{"formula": "Au6PtPd3In6", "sg": "#1", "xc": "ML-r²SCAN", "reflectance (633 nm) [%]": 70.3}
{"formula": "Ni9CuSi2", "sg": "#123", "xc": "ML-r²SCAN", "reflectance (633 nm) [%]": 68.0}
{"formula": "In7Pd22V3", "sg": "#65", "xc": "ML-r²SCAN", "reflectance (633 nm) [%]": 65.0}
{"formula": "Y3CTe", "sg": "#63", "xc": "ML-r²SCAN", "reflectance (633 nm) [%]": 35.9}
{"formula": "La2PdPtSb2", "sg": "P3m1", "xc": "ML-r2SCAN+rVV10", "reflectance (633 nm) [%]": 51.2}
{"formula": "BiZrGe2O8", "sg": "I-4m2", "xc": "ML-r²SCAN", "reflectance (633 nm) [%]": 14.7}
{"formula": "SnGaInCs", "sg": "#216", "xc": "ML-r²SCAN", "reflectance (633 nm) [%]": 61.0}
{"formula": "Bi3Pa", "sg": "#223", "xc": "ML-r²SCAN", "reflectance (633 nm) [%]": 64.5}
{"formula": "Zn2Mg3Ba4", "sg": "#12", "xc": "ML-r²SCAN", "reflectance (633 nm) [%]": 61.3}
{"formula": "Cd3Ag6GePt6", "sg": "#123", "xc": "ML-r²SCAN", "reflectance (633 nm) [%]": 62.3}
{"formula": "Y4O3C", "sg": "#65", "xc": "ML-r²SCAN", "reflectance (633 nm) [%]": 67.3}
{"formula": "MnRhV2", "sg": "#38", "xc": "ML-r²SCAN", "reflectance (633 nm) [%]": 59.0}
{"formula": "NiTiSiP", "sg": "#156", "xc": "ML-r²SCAN", "reflectance (633 nm) [%]": 50.5}
{"formula": "RhMgPr", "sg": "#62", "xc": "ML-r²SCAN", "reflectance (633 nm) [%]": 55.1}
{"formula": "InNiLaH2", "sg": "#38", "xc": "ML-r²SCAN", "reflectance (633 nm) [%]": 48.7}
{"formula": "PtNiRu2", "sg": "#51", "xc": "ML-r²SCAN", "reflectance (633 nm) [%]": 77.1}
{"formula": "Fe3PtTl", "sg": "Pm-3m", "xc": "ML-r²SCAN", "reflectance (633 nm) [%]": 59.0}
{"formula": "Ir2LaP2", "sg": "#139", "xc": "ML-r²SCAN", "reflectance (633 nm) [%]": 44.8}
{"formula": "Sn4CuIrLa2", "sg": "#38", "xc": "ML-r²SCAN", "reflectance (633 nm) [%]": 51.0}
{"formula": "GaY4TeSe2", "sg": "#10", "xc": "ML-r2SCAN+rVV10", "reflectance (633 nm) [%]": 37.4}
{"formula": "Tb4OS3", "sg": "#221", "xc": "ML-r²SCAN", "reflectance (633 nm) [%]": 85.5}
{"formula": "Ca2Ga2Ir3Pt3W2", "sg": "P4/mmm", "xc": "ML-r²SCAN", "reflectance (633 nm) [%]": 53.7}
{"formula": "Ni4Co", "sg": "I4/m", "xc": "ML-r²SCAN", "reflectance (633 nm) [%]": 68.9}
{"formula": "Pd6Sc5Y", "sg": "#123", "xc": "ML-r²SCAN", "reflectance (633 nm) [%]": 60.3}
{"formula": "Pd2CuAs", "sg": "Fm-3m", "xc": "ML-r²SCAN", "reflectance (633 nm) [%]": 46.1}
{"formula": "Al4PdSc", "sg": "#63", "xc": "ML-r²SCAN", "reflectance (633 nm) [%]": 60.4}
{"formula": "ZnPd2Mg8", "sg": "#12", "xc": "ML-r²SCAN", "reflectance (633 nm) [%]": 79.3}
{"formula": "Pt8Si", "sg": "#139", "xc": "ML-r²SCAN", "reflectance (633 nm) [%]": 68.8}
{"formula": "Ti10Ir2Sr", "sg": "#63", "xc": "ML-r²SCAN", "reflectance (633 nm) [%]": 56.2}
{"formula": "HgNa", "sg": "#63", "xc": "ML-r²SCAN", "reflectance (633 nm) [%]": 79.9}
{"formula": "CaCoSn4", "sg": "Pmma", "xc": "ML-r²SCAN", "reflectance (633 nm) [%]": 61.3}
{"formula": "Pd20Sn3Ga2Gd5", "sg": "#194", "xc": "ML-r²SCAN", "reflectance (633 nm) [%]": 55.9}